Machine-learning estimates, not calculations

Crystal	Theory	Work of separation [J/m²]
monoclinic Lu₂Si₂O₇(110)/orthorhombic GeAsSe(001) stack	ML-r2SCAN+rVV10	0.28